Machine-learning estimates, not calculations

cubic GdSb (100) grown on cubic Hg₃S₂Cl₂ (100) / estimated r2SCAN+rVV10 (remark: this method failed a lab check: work of separation) / work of separation 1.4 J/m²
cubic PaIr₃ (100) grown on tetragonal Pa (101) / estimated r2SCAN+rVV10 / work of separation 6.2 J/m²